Predictions of a model fitted to DFT (not simulated directly).

amorphous La52Zr36Nb6Si6 oxide / ML-r²SCAN+rVV10 (remark: a learned potential made the glass) / density: 5.73 g/cm³
Bi25Sb13Te54Se8 glass (at.%) / ML-r²SCAN+rVV10 (remark: a learned potential made the glass) / density: 6.22 g/cm³
glassy Ni91P9 (at.%) / ML-DFT (r2SCAN) (remark: a learned potential made the glass) / density: 8.67 g/cm³
glassy Zr41Ni33P26 (at.%) / ML-DFT (r2SCAN) (remark: a learned potential made the glass) / density: 6.75 g/cm³
(ZrO2)0.484(SiO2)0.441(B2O3)0.075 glass / ML-r²SCAN+rVV10 (remark: a learned potential made the glass) / density: 3.63 g/cm³
amorphous Al54La25Y13Hf8 oxynitride with 34% N / ML-r²SCAN+rVV10 (remark: a learned potential made the glass) / density: 5.00 g/cm³
Hf25Sb31Te44 glass (at.%) / ML-r²SCAN+rVV10 (remark: a learned potential made the glass) / density: 7.39 g/cm³
glassy Co44Fe37B19 (at.%) / ML-DFT (r2SCAN) (remark: a learned potential made the glass) / density: 7.91 g/cm³
(ZrO2)0.767(TiO2)0.197(Ga2O3)0.036 glass / ML-r²SCAN+rVV10 (remark: a learned potential made the glass) / density: 5.23 g/cm³
(Ta2O5)0.846(Sc2O3)0.077(MgO)0.077 glass / ML-r²SCAN+rVV10 (remark: a learned potential made the glass) / density: 7.30 g/cm³
(HfO2)0.463(In2O3)0.22(WO3)0.317 glass / ML-r²SCAN+rVV10 (remark: a learned potential made the glass) / density: 7.57 g/cm³
amorphous Zr63Ta25Hf12 oxide / ML-r²SCAN+rVV10 (remark: a learned potential made the glass) / density: 6.70 g/cm³
amorphous Ge12Sb8Se59S21 / ML-r²SCAN+rVV10 (remark: a learned potential made the glass) / density: 3.98 g/cm³
(HfO2)0.44(BaO)0.43(ZrO2)0.13 glass / ML-r²SCAN+rVV10 (remark: a learned potential made the glass) / density: 6.79 g/cm³
(SiO2)0.712(In2O3)0.13(ZnO)0.158 glass / ML-r²SCAN+rVV10 (remark: a learned potential made the glass) / density: 3.60 g/cm³
Zr28Ge28Sb44 glass (at.%) / ML-r²SCAN+rVV10 (remark: a learned potential made the glass) / density: 6.38 g/cm³
As31Se44S25 glass (at.%) / ML-r²SCAN+rVV10 (remark: a learned potential made the glass) / density: 3.85 g/cm³
Bi9In5Te22Se64 glass (at.%) / ML-r²SCAN+rVV10 (remark: a learned potential made the glass) / density: 5.18 g/cm³
amorphous Sb9Ge29Sn6Se56 / ML-r²SCAN+rVV10 (remark: a learned potential made the glass) / density: 4.87 g/cm³
(Ga2O3)0.41(In2O3)0.41(Bi2O3)0.18 glass / ML-r²SCAN+rVV10 (remark: a learned potential made the glass) / density: 6.62 g/cm³
glassy Ni53Zr47 (at.%) / ML-DFT (r2SCAN) (remark: a learned potential made the glass) / density: 7.65 g/cm³
(TiO2)0.54(In2O3)0.219(Bi2O3)0.153(Ta2O5)0.088 glass / ML-r²SCAN+rVV10 (remark: a learned potential made the glass) / density: 6.58 g/cm³
amorphous Si63Y30Fe7 oxide / ML-r²SCAN+rVV10 (remark: a learned potential made the glass) / density: 3.41 g/cm³
Ge4As67Te29 glass (at.%) / ML-r²SCAN+rVV10 (remark: a learned potential made the glass) / density: 5.13 g/cm³